ML-DFT (r2SCAN) predicts that NaSrNb2O6F in I-4m2 has an enthalpy of formation of -3.1 eV atom⁻¹.
ML-r²SCANh gives GeOSe in I212121, no. 24 (remark: without LO-TO splitting) a maximum zone-center phonon frequency (no LO-TO splitting) of 737 1/cm.